These calculated values have been blurred a little, so none is exact.

Note on the AlAs/GaAs(001) heterostructure with an interfacial As atom replaced by P (1.56×10¹⁴ cm⁻²): relative energy ΔE at the substitutional As site in the third atomic layer of GaAs (main interface site taken as zero) with approximate r2SCAN is 0.15 eV.
Estimated site energy w.r.t. the main interface site (substituting for In, 4th In0.5Ga0.5As atomic layer) for substitutional B on the Al, Ga or In site at the In0.5Al0.5As/In0.5Ga0.5As(001) heterointerface (1.44×10¹⁴ cm⁻²) (approximate r2SCAN): about 0.03 eV.
Approximate HSE06 site energy when replacing a host atom in the second germanium atomic layer, with the main interface site taken as zero for substitutional In on Ge or Si sites at the Si0.5Ge0.5/Ge(001) interface (1.55×10¹⁴ cm⁻²) (remark: the alloy is an ordered stand-in): about 0.00 eV.
The approximate r2SCAN value of the total energy with the impurity replacing As in the first atomic layer of GaAs minus that with it at the main interface site for the AlAs/GaAs(001) heterostructure with an interfacial As atom replaced by Te (1.56×10¹⁴ cm⁻²) is 0.0 eV.
As for substitutional Bi on Ge or Si sites at the Si/Si0.75Ge0.25(001) heterointerface (1.66×10¹⁴ cm⁻²) (remark: the alloy is an ordered stand-in), the energy at the Ge site in the second atomic layer of Si0.75Ge0.25 relative to the main interface site with approximate r2SCAN comes out at 0.02 eV.
For the E_rel of an interstitial in the In0.5Ga0.5As interior vs. the main interface site for the In0.5Al0.5As/In0.5Ga0.5As(001) heterojunction with an interfacial Cu interstitial (1.44×10¹⁴ cm⁻²), the approximate r2SCAN value is about -0.03 eV.
The entry for As- or P-site Bi at the In0.5Al0.5As-on-InP(001) interface (1.43×10¹⁴ cm⁻²) records the approximate r2SCAN dopant energy on the P sublattice deep inside InP, relative to the primary interface site as about 0.01 eV.
System: substitutional Sn on Ge or Si sites at the Si/Si0.75Ge0.25(001) heterointerface (1.66×10¹⁴ cm⁻²) (remark: the alloy is an ordered stand-in); functional: approximate r2SCAN; total energy with the impurity replacing Si in the first atomic layer of Si0.75Ge0.25 minus that with it at the main interface site: about 0.01 eV.
